LaScZn4Ni4 [P-3] by ML-r2SCAN -> density of states at the Fermi level 0.530 per eV per atom
monoclinic Nb$_2$O$_5$(001)/CaFe2O4-type SrY$_2$O$_4$(100) stack by ML-r2SCAN+rVV10 -> shortest distance across the interface 1.90 angstrom